Neither calculated nor measured, every value below is a machine-learned model's estimate of what the named method would find. Some random noise has been added.

The table lists the ML-HSE06 association energy (energy released on pairing, with all species neutral) for the first-neighbour pair formed by the Cd_Si substitutional defect and F at an interstitial site in Si2N2O as about 1.3 eV.
Within the ML-HSE06 approximation, the pairwise binding energy for an interstitial O atom in the first coordination shell of Pd on the Ti sublattice in rutile TiO2 (remark: all defects neutral) takes the value 0.32 eV.
ML-HSE06 pairwise binding energy for the first-neighbour pair formed by a single Cu interstitial and the Cd_Cu substitutional defect in cuprite Cu2O (remark: all defects neutral): 0.8 eV.
Method: ML-HSE06; property: pair binding energy; structure: N substituting for O and the vanadium interstitial in adjacent positions in the rhombohedral LaAlO3 lattice (remark: all defects neutral); value: 4.2 eV.
ML-HSE06 | an extra Ru atom between lattice sites paired with Cl occupying one Se site at nearest-neighbour distance in zinc-blende ZnSe | pair dissociation energy (energy needed to split the neutral pair into isolated neutral defects) | about 0.7 eV
The neutral-pair binding energy that ML-HSE06 assigns to one Na atom in an interstitial position and a vacant Si site on neighbouring sites in ZrSiO4 is 7.0 eV.
According to ML-HSE06, the neutral-pair binding energy for a pair of adjacent defects in In0.5Ga0.5As, with In and Ga in alternate (001) planes (the real alloy is mostly random) comprising Si occupying one As site and one F atom in place of a host As atom equals 0.7 eV.
If you need the defect binding energy (pair and separate parts all uncharged, positive means bound) for the nearest-neighbour configuration of substitutional Cr on the Hf site and the Pd_i defect in Hf0.5Zr0.5O2 in hafnia's polar orthorhombic form, with Hf and Zr in alternate (001) planes, ML-HSE06 gives 5.1 eV.
We report the ML-HSE06 binding energy (separated minus paired, all defects neutral) for the nearest-neighbour configuration of a single F adatom and the Sr_W substitutional defect in monolayer WSe2 as 1.54 eV.
